The following values are all machine-learning estimates of the named functional's results, rather than calculations or measurements. Some random noise has been added.

Based on ML-estimated r2SCAN+rVV10, the relaxed work of separation for a film of Cu3Au(111) on IrO2(110) with a sheet density of 2.5e14 titanium atoms per cm² at the interface (remark: this method has passed no lab check, and failed one on pairs that react) is estimated at about 1.80 J m-2.
For the relaxed interfacial work of separation for the Au(111)/B-terminated TiB2(0001) boundary decorated with oxygen at a coverage of 0.43 ML (remark: not checked against measurements), the ML-estimated DFT (r2SCAN) value is 0.63 J m-2.
The ML-estimated r2SCAN+rVV10 result for the impurity-modified work of separation of the Au(001)/W2C(101) stack with aluminum at 10.6 atoms per nm² between the layers (remark: this method has passed no lab check, and failed one on pairs that react) is 3.3 J m-2.
For reference, the ML-estimated r2SCAN+rVV10 work of separation (relaxed separated slabs minus the joined interface, per unit area, with the impurity on its preferred side) for a layer of Ta(110) on a substrate of tetragonal zirconia-structured HfO2(101) with oxygen at a coverage of 0.89 ML sandwiched between them (remark: this method failed a lab check: a work of adhesion's change between two substrates) is 1.29 J m-2.
Within the ML-estimated DFT (r2SCAN) approximation, the relaxed work of separation (cost per unit area of detaching the film, with the impurity on the more favourable face) for Rh(111)/CoSi(001) with 7.3 chromium atoms per square nanometre between film and substrate (remark: not checked against measurements) takes the value 3.8 J m-2.
The value we adopt for the ML-estimated DFT (r2SCAN) relaxed adhesion energy (work per area to split the interface, minimized over which surface keeps the impurity) of the interface between NiAl(110) and TiB(101) containing hydrogen at a dose of 1.0e15 cm^-2 (remark: not checked against measurements) is 1.1 J m-2.
Note on Cr(110) on NbO(110) with chlorine impurities at 1.3e15 cm⁻² between them (remark: not checked against measurements): relaxed interfacial work of separation with ML-estimated DFT (r2SCAN) is about 2.0 J m-2.
The ML-estimated DFT (r2SCAN) functional places the relaxed separation work for the Na(110)/SrF2(111) interface after the addition of 8.3 atoms/nm² of sulfur (remark: not checked against measurements) at 0.3 J m-2.
Note that the ML-estimated DFT (r2SCAN) relaxed film-substrate work of separation for a film of Co(0001) on ThO2(111) with boron at 1/2 monolayer coverage at the interface (remark: not checked against measurements) is 1.3 J m-2.
